Estimates from a network trained on simulations for known or invented materials

[ML-r²SCAN+rVV10] I4/mmm Mn2Au(001) on F-43m InP(110) (remark: this method failed a lab check): work of separation W_sep = 1.89 J m-2